Machine-learning estimates for known or invented materials (not simulated directly)

Compound	Space group	Theory	Debye temperature [K]
TaIr5Ti4	P3m1, trigonal	ML-r²SCAN	337
Mg4Pt2PdAu	R-3m, rhombohedral	ML-r²SCAN	226
Zr3Fe2IrGa3	P-62m, hexagonal	ML-r²SCAN	352
Ba2CuAs2	Ibam, orthorhombic	ML-r²SCAN+rVV10	217
Mn3Co10CuBRh	P3, trigonal	ML-r²SCAN	448
Mo3AlC	Pm-3m, cubic	ML-r²SCAN	542
CsNa3Li12Si4O16	I4/m	ML-r²SCAN	590
Sr7B6SF30	R-3	ML-r²SCAN	365
Hf2Ir4SGe3	P-4m2	ML-r²SCAN	251
Ca2CuZnZr	P21/m, monoclinic	ML-r²SCAN	253
K2EuCl4	I4/mmm, tetragonal	ML-r²SCAN+rVV10	189
ScGaO3	C2/c, monoclinic	ML-r²SCAN	578
Zr4Sn2MoW	P4/mmm	ML-r²SCAN	276
SrY2S4	Cccm, orthorhombic	ML-r²SCAN+rVV10	341
Li9NO3	Pm-3m, cubic	ML-r²SCAN	911
NiCdSe2	Cccm	ML-r²SCAN	223